Output of a DFT surrogate.

Task: estimate the ML-r²SCAN+rVV10 result for TeCl2 (P212121).
Answer: widest gap in the phonon density of states 40 cm⁻¹

Task: estimate the ML-r²SCAN result for tetragonal Sr15B4P14 (No. 75).
Answer: predicted smallest valence-to-conduction band separation at the same k-point 1.39 eV